| Compound | Symmetry | System | Theory | Remark | Result |
|---|---|---|---|---|---|
| amorphous B0.7La0.3O1.5 on InAlAs2 | - | - | ML-r2SCAN with hybrid band edges | a learned potential made the glass; this method failed a lab check | conduction-edge offset (B0.7La0.3O1.5 relative to InAlAs2) 2.84 eV |
| cubic AuZn(110) deposited on tetragonal SnO2(110) | - | - | ML-r2SCAN+rVV10 | this method failed a lab check | work of separation 1.48 J m⁻² |
| BaTa6O16 | Cm | (010) surface | ML-DFT (r2SCAN) | - | surface energy γ 1.19 J m⁻² |
| Nb3Lu–amorphous HfO2 interface | - | - | ML-DFT (r2SCAN) | a learned potential made the glass; this method failed a lab check | EWF 3.43 eV |